Estimates, from a fitted model

# ML-estimated resistivity ρ [μΩ cm]; ML-estimated volume per atom [Å³]; ML-estimated temperature of fusion [kelvin]; ML-estimated thermal conductivity k [W/m·K]
SnGa4NdGe2: 55 21.4 778 14.8
OW$_{4}$: 60 13.92 2565 17.9
TaY: 48.9 24.2 2009 19.8
Ge$_{3}$Cu$_{3}$S: 42.1 16.57 853 16.1
HgNaCa$_{3}$: 21.3 35.8 804 35.5
Pd$_{2}$KSe$_{2}$: 159 22.4 1050 4.53
Sc$_{6}$Ge$_{12}$Pd$_{8}$Pt$_{15}$Au$_{6}$: 93 15.99 1363 9.0
NdPt3N: 76 15.97 1753 11.2
Zr$_{3}$GeC$_{2}$: 36.1 15.05 2665 27.0
Al$_{3}$Tl$_{2}$: 20.9 22.2 634 37.3
FeAs$_{0.01}$Sb$_{0.99}$: 283 17.61 1263 4.04
EuCo$_{0.38}$Ni$_{1.62}$N$_{2}$ (I4/mmm): 142 12.54 1566 6.9
AlSn: 26.6 24.4 628 26.7
BaPr$_{2}$Si$_{2}$: 149 29.8 1625 2.19
PbZn$_{2}$Yb$_{2}$: 38.9 24.2 1098 20.3
CrDy$_{2}$C$_{4}$: 134 12.89 2090 5.6